Learned estimates of DFT results for possibly hypothetical materials

1. tetragonal WSi2(110) deposited on rhombohedral KLuS2(0001): ML-r²SCAN+rVV10 (remark: this method failed a lab check) work of separation (WoS) 0.35 J m-2
2. KInH4(001) (I41/a, no. 88): ML-r²SCAN ionization energy 6.41 eV
3. Sr(111) on KBr(110) (rock salt structure): ML-r²SCAN+rVV10 (remark: this method failed a lab check) interfacial cleavage energy 0.31 J m-2
4. NaAgCd2F6 (Pmc21): ML-r²SCAN bulk modulus B0 75 GPa
5. Sr2Li3Nb3Ru2O15 (P21/c, no. 14), neutral O-site vacancy, at the O-rich extreme: ML-r²SCAN+U formation energy 3.87 eV
6. NaSrP (Pnma, no. 62): ML-r²SCAN rigidity modulus 26.6 GPa
7. rhombohedral CdCN2(01-12) deposited on tetragonal HfO2(100), fit 2: ML-r²SCAN+rVV10 (remark: this method failed a lab check) work of separation (WoS) 1.33 J m-2
8. Ba10MgPd6Pt3 (Fm-3m, no. 225): ML-r²SCAN E_f -0.59 eV per atom